Ca2Al2GeH6 in P1
functional: ML-r2SCAN
maximum k_t²: 5.5 %

Be3Cr12Cd12In2Se36 in Cc
functional: ML-r2SCAN
effective hole mass along the crystallographic c axis: 2.8 m₀

cubic AuNiIn₆ in Pm3̄
functional: ML-r2SCAN
ρ_calc: 8.5 g/cm3

monoclinic FeGaSc₂Ge₂C in Cm
functional: ML-r2SCAN
largest local spin moment inside an integration sphere: 1.8 μB

Mg5Sc6V10Fe3O42 in Fmm2
functional: ML-r2SCAN+U shifted to the HSE06 gap
long-wavelength birefringence: 0.09

La2IrSb2 in C2/m, neutral La vacancy
functional: ML-r2SCAN
change in total cell magnetization due to one vacancy: 0.00 μB

monoclinic Mn₂Gd₄RaRb₂O₉ in C2/m
functional: ML-r2SCAN + SOC
SOC-induced spin-splitting parameter α (conduction band): 0.000 eV Å

monoclinic Al₂Sr₃C₂O₁₀ in P2/m
functional: ML-r2SCAN
highest zone-center longitudinal optical phonon frequency: 1559 cm^-1

rhombohedral HoKO₂ in R3̄m
functional: ML-r2SCAN
ρ_calc: 6.2 g/cm3

orthorhombic Ba₂GeIr₃ in Fmmm
functional: ML-r2SCAN
imaginary part of the interband dielectric function at 1 eV: 22

orthorhombic YSe₅ in Cmcm
functional: ML-r2SCAN+rVV10
negative ratio of transverse to axial strain: 0.35

BaTiO₃(100) [P4mm] with a RuGe(100) [P2₁3] overlayer
functional: ML-r2SCAN+rVV10
minimum distance across the interface d_min: 2.0 Å

trigonal Mo₂TiAs₂S₄ in P3m1
functional: ML-r2SCAN+rVV10 shifted to the HSE06 gap
coefficient of direct absorption for 589 nm light: 15 per μm

rhombohedral manganese metastannate (MnSnO₃) in R3̄, (101̄7) surface
functional: ML-r2SCAN+U
occupied surface-state level above the bulk VBM: 0.35 eV

triclinic Sn₂Re₃HfTe₄O₈ in P1
functional: ML-r2SCAN
non-SOC r2SCAN band gap: 0.4 eV

tetragonal Zn₄Cu in I4/m
functional: ML-r2SCAN
Debye sound velocity v_D: 2.1 km s⁻¹